crystal; space group; case; theory; remark; valence band maximum below the vacuum level [eV]
tetragonal Ca3MgS4; P4/mmm; (110) surface plane, from the bulk band edges; ML-r²SCAN; -; 5.0
rhombohedral Ca5CdNiSe7; R3m; (11-20) surface plane, from the bulk band edges; ML-HSE; -; 5.2
rhombohedral SiSn2Ge3Te9; R3; (10-14) surface plane, from the bulk band edges; ML-r2SCAN+rVV10; -; 5.0
InVO4; C2/m; (001) surface, from the bulk band edges; ML-HSE; -; 8.1
tetragonal BeIn2SiN4; I-42m; (001) surface plane, from the bulk band edges; ML-r²SCAN; -; 4.4
monoclinic PaTiO4Cl; C2/m; (51-1) surface plane, from the bulk band edges; ML-HSE; -; 8.6
KMgRhCl6; P312; (0001) surface, from the bulk band edges; ML-HSE; -; 6.1
triclinic ordered Sb2Te1.5S1.5; P1; (101) surface plane, from the bulk band edges; ML-HSE; -; 5.3
trigonal SrGe4S9; P321; (10-10) surface plane, from the bulk band edges; ML-r²SCAN; -; 6.7
RbErS2; R-3m; (10-14) surface, from the bulk band edges; ML-r2SCAN+rVV10; 4f levels left out; 4.8
ZrW2O8; C2/m; (001) surface, from the bulk band edges; ML-HSE; -; 9.9
CdI2-type manganese iodide; -; (10-10) surface plane, from the bulk band edges; ML-HSE; -; 7.0
orthorhombic Zn2TiGeN4; Pmn21; (010) surface plane, from the bulk band edges; ML-r²SCAN; -; 5.8
tetragonal Sr3AlO4F; I4/mcm; (100) surface plane, from the bulk band edges; ML-HSE; -; 3.9
monoclinic K4Cd(P2S6)2; C2/c; (110) surface plane, from the bulk band edges; ML-HSE; -; 6.0
Mg6CoVO8; P4/mmm; (103) surface, from the bulk band edges; ML-r²SCAN; -; 2.7